formula  space group  functional  ideal solar cell efficiency for a 0.5 μm thick absorber with direct absorption only [%]
potassium hydrogen fluoride (KHF₂)  I4/mcm  ML-r2SCAN shifted to the HSE06 gap  0.0
B17H16N2S  P-1  ML-r2SCAN+rVV10 shifted to the HSE06 gap  0.3
CNpO₅Rb  P6₃/mmc  ML-r2SCAN shifted to the HSE06 gap  0.0
AgHoNaO₈Ta₃  P6₃22  ML-r2SCAN shifted to the HSE06 gap  18.2
potassium tetrathiophosphate (K₃PS₄)  I4̄3m  ML-r2SCAN+rVV10 shifted to the HSE06 gap  0.0
BiCl₆Sb  C2  ML-r2SCAN+rVV10 shifted to the HSE06 gap  0.5
AuP₂Se₆Y  P3̄1c  ML-r2SCAN+rVV10 shifted to the HSE06 gap  13.6
NSbSeTh₂  I4̄m2  ML-r2SCAN shifted to the HSE06 gap  17.1